amorphous 48.3TiO2-29.2ZrO2-12.4B2O3-10.1GeO2 (mol%)
functional: ML-r²SCAN+rVV10
remark: a learned potential made the glass
ΔEf: -3.08 eV atom⁻¹

amorphous Mg43Te35Sb22 oxide
functional: ML-r²SCAN+rVV10
remark: a learned potential made the glass
ΔEf: -1.90 eV atom⁻¹

a-Ge48Sb9Si10Te33
functional: ML-r²SCAN+rVV10
remark: a learned potential made the glass
ΔEf: 0.10 eV atom⁻¹

amorphous As18Te51Se31
functional: ML-r²SCAN+rVV10
remark: a learned potential made the glass
ΔEf: 0.08 eV atom⁻¹

a-Nb48Si45H7 (density 2.423 g/cm³)
functional: ML-r²SCAN+rVV10
remark: a learned potential made the glass
ΔEf: -0.17 eV atom⁻¹

amorphous 20.5In2O3-36.1SnO2-26.5SiO2-16.9GeO2 (mol%)
functional: ML-r²SCAN+rVV10
remark: a learned potential made the glass
ΔEf: -2.01 eV atom⁻¹

amorphous Hf55Al39Zr6 oxide
functional: ML-r²SCAN+rVV10
remark: a learned potential made the glass
ΔEf: -3.55 eV atom⁻¹

amorphous In67Ge33 oxide
functional: ML-r²SCAN+rVV10
remark: a learned potential made the glass
ΔEf: -1.78 eV atom⁻¹

a-Ge3Zn3S48Te46
functional: ML-r²SCAN+rVV10
remark: a learned potential made the glass
ΔEf: 0.07 eV atom⁻¹

amorphous 73.6La2O3-18.2TiO2-8.2Ga2O3 (mol%)
functional: ML-r²SCAN+rVV10
remark: a learned potential made the glass
ΔEf: -3.56 eV atom⁻¹

amorphous Fe66Y21P13
functional: ML-DFT (r2SCAN)
remark: a learned potential made the glass
ΔEf: -0.17 eV atom⁻¹

amorphous Al64Ge19Sb17 oxide
functional: ML-r²SCAN+rVV10
remark: a learned potential made the glass
ΔEf: -2.56 eV atom⁻¹

amorphous Hf49Zr26Bi16Ti9 oxide
functional: ML-r²SCAN+rVV10
remark: a learned potential made the glass
ΔEf: -3.35 eV atom⁻¹

amorphous 69.3SnO2-22.2In2O3-8.5K2O (mol%)
functional: ML-r²SCAN+rVV10
remark: a learned potential made the glass
ΔEf: -1.78 eV atom⁻¹

Zr29Al35Si36 metallic glass
functional: ML-DFT (r2SCAN)
remark: a learned potential made the glass
ΔEf: -0.36 eV atom⁻¹

amorphous 41.8P2O5-58.2ZrO2 (mol%)
functional: ML-r²SCAN+rVV10
remark: a learned potential made the glass
ΔEf: -2.93 eV atom⁻¹

a-Hf97H3 (density 2.745 g/cm³)
functional: ML-r²SCAN+rVV10
remark: a learned potential made the glass
ΔEf: 0.29 eV atom⁻¹

Cu72Nb17B11 metallic glass
functional: ML-DFT (r2SCAN)
remark: a learned potential made the glass
ΔEf: 0.08 eV atom⁻¹

a-Sb15Fe6Ga51S28
functional: ML-r²SCAN+rVV10
remark: a learned potential made the glass
ΔEf: -0.26 eV atom⁻¹

amorphous 98.5MgO-1.5Ta2O5 (mol%)
functional: ML-r²SCAN+rVV10
remark: a learned potential made the glass
ΔEf: -2.84 eV atom⁻¹

amorphous 67.4HfO2-22.1SiO2-10.5P2O5 (mol%)
functional: ML-r²SCAN+rVV10
remark: a learned potential made the glass
ΔEf: -3.29 eV atom⁻¹

a-PO2.317N0.122
functional: ML-r²SCAN+rVV10
remark: a learned potential made the glass
ΔEf: -2.18 eV atom⁻¹

a-Hf26Te67Se7
functional: ML-r²SCAN+rVV10
remark: a learned potential made the glass
ΔEf: -0.55 eV atom⁻¹

amorphous In44Hf38Sn18 oxide
functional: ML-r²SCAN+rVV10
remark: a learned potential made the glass
ΔEf: -2.55 eV atom⁻¹